About these data: all values are estimated by a machine-learned model of the named method and are neither calculated nor measured. Some random noise has been added.

The ML-predicted HSE06 hybrid DFT data give the binding energy (positive means attraction) for neutral defects for the V_O-P_Mg associate in MgO (magnesium monoxide) as 2.9 eV.
The ML-predicted HSE06 hybrid DFT result for the binding energy E_b for neutral pair from neutral constituents (positive = bound) of Te_O-Cu_i in beta-Ga2O3 (C2/m, no. 12) is -0.5 eV.
The ML-predicted r2SCAN meta-GGA relaxed separation work (lower of the values for leaving the impurity on the film or on the substrate) for the Nb(110)/MgF$_{2}$(101) (rutile structure) boundary decorated with sulfur at 3.9 atoms per nm² (remark: not checked against measurements) is 0.06 J m-2.
In this work, the segregation energy (minimum dopant energy over interface sites minus its energy within the semiconductor) for the copper interstitial at the Si(001) face beneath a layer of Au$_{2}$Ga (remark: an idealized interface) at the ML-predicted r2SCAN meta-GGA level is -0.8 eV.
The ML-predicted r2SCAN meta-GGA data give the segregation energy (negative when the best interface site is more stable than a site inside the semiconductor) for tin occupying one Si site at the interface between PdGa and Si(110) (remark: an idealized interface) as -0.6 eV.
Note that the ML-predicted HSE06 hybrid DFT complex binding energy for neutral defects (energy released on pairing) for a complex of a hydrogen-on-oxygen substitution and the chlorine interstitial (H_O–Cl_i) in α-quartz GeO2 is 3.00 eV.
